Learned estimates of DFT results

LiGaGe (space group F4̄3m, cubic) was studied in ML-r2SCAN, where its size of hydrostatic d equals 0.00 pC/N.